Estimated by a model fitted to DFT

We ran estimated r2SCAN+rVV10 on Pm-3m HoMg(100) on Pm-3m Ti3InN(100) and found that its separation work is 2.6 J/m^2.
When Fm-3m Pb(110) on I4/mcm Ni2B(110) is calculated with estimated r2SCAN+rVV10, the separation work is 2.9 J/m^2.
We ran estimated r2SCAN+rVV10 on Sb (0001) in contact with TiAl-terminated Ti3AlC (111) (remark: this method has passed no lab check, and failed one on pairs that react) and found that its ideal work of separation (W_sep) is 1.9 J/m^2.
When a hexagonal MoC (10-11)/cubic CuBr (110) junction is calculated with estimated r2SCAN+rVV10 (remark: this method failed a lab check: work of separation), the separation work is 1.8 J/m^2.
We ran estimated r2SCAN+rVV10 on a tetragonal ZrSiO4 (100)/trigonal Nd2O2S (0001) junction and found that its separation work is 1.4 J/m^2.
When I4/m Nb5Se4(110) on R-3m CuInO2(11-20) is calculated with estimated r2SCAN+rVV10 (remark: this method failed a lab check: work of separation), the separation work is 1.1 J/m^2.
When I4/mcm Zr2Ni(110) on Fm-3m PbSe(111) is calculated with estimated r2SCAN+rVV10 (remark: this method failed a lab check: work of separation), the separation work is 2.6 J/m^2.
We ran estimated r2SCAN+rVV10 on a monoclinic BaBiO3 (111)/tetragonal MgGeAs2 (001) junction and found that its separation work is 2.2 J/m^2.
We ran estimated r2SCAN+rVV10 on Cmcm HfSi2(021) on I222 Ag2BaSnSe4(010) (remark: this method failed a lab check: work of separation) and found that its separation work is 1.1 J/m^2.
When a tetragonal W5Si3 (100)/rhombohedral BaSnF6 (11-20) junction is calculated with estimated r2SCAN+rVV10 (remark: this method failed a lab check: work of separation), the separation work is 0.8 J/m^2.
When a monoclinic MoO2 (10-1)/orthorhombic Ta5B6 (010) junction is calculated with estimated r2SCAN+rVV10, the separation work is 2.6 J/m^2.
We ran estimated r2SCAN+rVV10 on P63/mmc InSe(0001) on P63/mmc GaS(0001) and found that its separation work is 0.2 J/m^2.
We ran estimated r2SCAN+rVV10 on I-42d AgAlS2(103) on I-42m Cu2CdGeSe4(103) and found that its separation work is 1.5 J/m^2.
We ran estimated r2SCAN+rVV10 on Pd (111) in contact with ReB2 (11−20) (remark: this method has passed no lab check, and failed one on pairs that react) and found that its ideal work of separation (W_sep) is 4.6 J/m^2.
We ran estimated r2SCAN+rVV10 on R32 Ni3S2(10-11) on R-3m Al4C3(0001) (remark: this method failed a lab check: work of separation) and found that its separation work is 1.1 J/m^2.
We ran estimated r2SCAN+rVV10 on Fe (110) in contact with La2SiO5 (−101) (remark: this method failed a lab check: a work of adhesion's change between two substrates) and found that its ideal work of separation (W_sep) is 1.3 J/m^2.
We ran estimated r2SCAN+rVV10 on a cubic Ge (111)/cubic BAs (111)A junction and found that its separation work is 2.2 J/m^2.
When a cubic K3AuO (110)/hexagonal LiO (11-20) junction is calculated with estimated r2SCAN+rVV10, the separation work is 1.3 J/m^2.
We ran estimated r2SCAN+rVV10 on a tetragonal NbP (103)/hexagonal Hf (0001) junction and found that its separation work is 4.1 J/m^2.
When Pm-3m AuZn(110) on I4/mmm Na4OI2(001) is calculated with estimated r2SCAN+rVV10 (remark: this method failed a lab check: work of separation), the separation work is 0.4 J/m^2.
When P63/mcm Mn5Ge3(10-10) on Cmcm CaTi2O4(001) is calculated with estimated r2SCAN+rVV10, the separation work is 1.6 J/m^2.
We ran estimated r2SCAN+rVV10 on a cubic MgO (100)/rhombohedral SrCeN2 (10-14) junction and found that its separation work is 0.7 J/m^2.
We ran estimated r2SCAN+rVV10 on a cubic MgAu (111)/hexagonal TaS2 (0001) junction and found that its separation work is 1.6 J/m^2.
We ran estimated r2SCAN+rVV10 on Pt3Sn (111) in contact with N-terminated Ti3AlN (001) (remark: this method has passed no lab check, and failed one on pairs that react) and found that its ideal work of separation (W_sep) is 3.4 J/m^2.
When P63/mmc PtSb(10-11) on Fm-3m Ni(100) is calculated with estimated r2SCAN+rVV10, the separation work is 3.1 J/m^2.
When a hexagonal ZrNi3 (10-10)/cubic Cu (111) junction is calculated with estimated r2SCAN+rVV10, the separation work is 4 J/m^2.
We ran estimated r2SCAN+rVV10 on a cubic Fe (110)/cubic Cu2O (110) junction (remark: this method failed a lab check: work of separation) and found that its separation work is 2.2 J/m^2.
We ran estimated r2SCAN+rVV10 on an orthorhombic Cu2SnTe3 (010)/cubic Ni (110) junction and found that its separation work is 2.5 J/m^2.
When a cubic LaMg (100)/cubic NdCd (110) junction is calculated with estimated r2SCAN+rVV10, the separation work is 1.7 J/m^2.
When a cubic LaS (100)/orthorhombic V3B4 (112) junction is calculated with estimated r2SCAN+rVV10, the separation work is 2 J/m^2.
We ran estimated r2SCAN+rVV10 on a TiSi2 (010) [Cmcm]/cubic Cs2ZrCl6 (110) junction (remark: this method failed a lab check: work of separation) and found that its separation work is 0.5 J/m^2.
When P4/nmm BaHI(001) on R-3m RbSmO2(10-14) is calculated with estimated r2SCAN+rVV10, the separation work is 0.2 J/m^2.